Q: What does ML-HSE06 hybrid DFT give for Ag2ScAlTe4 (space group Pmn21)?
A: The estimated E_gap is 2.02 eV.

Q: What does an ML model of a learned potential give for amorphous Si77Mg23 oxide?
A: The density ρ is 2.32 g/cm^3.

Q: What does ML-HSE06 hybrid DFT give for the (110) surface of V2UTeO7 (space group Ama2) (from the bulk band edges)?
A: The ionisation energy is 6.86 eV.

Q: What does ML-r²SCAN with HSE06's shift give for glassy silicon-arsenic-tellurium (15 at.% Si, 28 at.% As and 57 at.% Te) (remark: a learned potential made the glass; this method failed a lab check)?
A: The estimated E_Tauc is 0.87 eV.

Q: What does ML-r2SCAN meta-GGA give for the (023) surface plane of ScTi₂ (space group Cmcm)?
A: The E_surf is 1.67 J m⁻².

Q: What does ML-HSE06 hybrid DFT give for a vacancy on the N sublattice (V_N) in InAuN₂ (space group C222) (remark: further charges may be stable)?
A: The charge-state transition level (0/+) referenced to the VBM is 0.94 eV.

Q: What does ML-r²SCAN+rVV10 give for GdBi₃O₆ (space group C2/c)?
A: The estimated E_gap is 2.68 eV.

Task: estimate the ML-r²SCAN+rVV10 result for monolayer BiOI on Ga(010).
Answer: unrelaxed W_sep 0.26 J m⁻²

Q: What does ML-r²SCAN+rVV10 give for cubic CuI(111)A deposited on PdAs₂(111) (remark: this method failed a lab check)?
A: The ideal work of separation (W_sep) is 1.10 J m⁻².

Task: estimate the ML-HSE06+SOC result for In0.375Al0.125Ga0.5As0.8125P0.1875/In0.5Al0.5As0.5625P0.4375 on GaAs(001) (remark: this method failed a lab check).
Answer: valence-band edge of In₀.₃₇₅Al₀.₁₂₅Ga₀.₅As₀.₈₁₂₅P₀.₁₈₇₅ above that of In₀.₅Al₀.₅As₀.₅₆₂₅P₀.₄₃₇₅ 0.33 eV

Task: estimate the ML model of a dielectric-dependent hybrid+SOC result for β-Al0.75Ga1.25O3/β-Al1.25In0.5Ga0.25O3 on β-Al1.5In0.25Ga0.25O3(−201) (remark: this method failed a lab check).
Answer: conduction-band edge of β-Al₁.₂₅In₀.₅Ga₀.₂₅O₃ above that of β-Al₀.₇₅Ga₁.₂₅O₃ -0.03 eV

Task: estimate the ML-r²SCAN+rVV10 result for NbPd₃(001) deposited on InGaZnO₄(11-20) (remark: this method failed a lab check).
Answer: ideal work of separation (W_sep) 2.74 J m⁻²